Surrogate-model predictions

a body-centered cubic W(111)/cubic TbHg(111) junction was studied in surrogate r2SCAN+rVV10, where its work per unit area to separate the interface into two free surfaces equals 3.5 J/m^2. a 3C-Ag(111)/orthorhombic ZrSi(010) junction was studied in surrogate r2SCAN+rVV10, where its work per unit area to separate the interface into two free surfaces equals 2.1 J/m^2. a face-centered cubic Pt(100)/hexagonal InN(101̄0) junction was studied in surrogate r2SCAN+rVV10 (remark: this method failed a lab check: work of separation), where its work per unit area to separate the interface into two free surfaces equals 2.8 J/m^2. Within surrogate r2SCAN+rVV10, Fm-3m ScS(100) on Pca21 ZrO2(110) (remark: this method failed a lab check: work of separation) is found to have a work per unit area to separate the interface into two free surfaces of 1.8 J/m^2. Within surrogate r2SCAN+rVV10, a cubic CoSi₂(111)/cubic Rb₂Te(111) junction (remark: this method failed a lab check: work of separation) is found to have a work per unit area to separate the interface into two free surfaces of 0.5 J/m^2. Within surrogate r2SCAN+rVV10, Pm-3m MgPd(110) on P63/mmc CuS(0001) is found to have a work per unit area to separate the interface into two free surfaces of 1.8 J/m^2. Within surrogate r2SCAN+rVV10, a body-centered cubic Na(110)/orthorhombic inverse perovskite Sr₃SiO(100) junction (remark: this method failed a lab check: work of separation) is found to have a work per unit area to separate the interface into two free surfaces of 0.4 J/m^2. Within surrogate r2SCAN+rVV10, a cubic AuZn(111)/trigonal Sc₂C(0001) junction is found to have a work per unit area to separate the interface into two free surfaces of 3.1 J/m^2. Within surrogate r2SCAN+rVV10, a hexagonal ZrB₂(0001)/face-centered cubic Pt(110) junction is found to have a work per unit area to separate the interface into two free surfaces of 6.3 J/m^2. Pbca PdSe2(001) on I4/m Ba2CaWO6(110) was studied in surrogate r2SCAN+rVV10, where its work per unit area to separate the interface into two free surfaces equals 0.7 J/m^2. a hexagonal close-packed Os(101̄0)/cubic GeTe(100) junction was studied in surrogate r2SCAN+rVV10 (remark: this method failed a lab check: work of separation), where its work per unit area to separate the interface into two free surfaces equals 2.9 J/m^2. an orthorhombic LaGaO₃(100)/cubic NaCl(110) junction was studied in surrogate r2SCAN+rVV10, where its work per unit area to separate the interface into two free surfaces equals 1 J/m^2. Within surrogate r2SCAN+rVV10, a cubic SrMg(111)/fluorite-type PtIn₂(111) junction is found to have a work per unit area to separate the interface into two free surfaces of 1.8 J/m^2. a γ-Ni(111)/orthorhombic RuAs₂(101) junction was studied in surrogate r2SCAN+rVV10 (remark: this method failed a lab check: work of separation), where its work per unit area to separate the interface into two free surfaces equals 3.1 J/m^2. Within surrogate r2SCAN+rVV10, Ir(001) on Sr-ended SrHfO3(101) (orthorhombic perovskite structure) (remark: this method failed a lab check: a work of adhesion's change between two substrates) is found to have a reversible work per unit area to separate the interface into two free surfaces of 1.4 J/m^2. Within surrogate r2SCAN+rVV10, a monoclinic NbSb₂(001)/rhombohedral InF₃(101̄4) junction (remark: this method failed a lab check: work of separation) is found to have a work per unit area to separate the interface into two free surfaces of 2.1 J/m^2.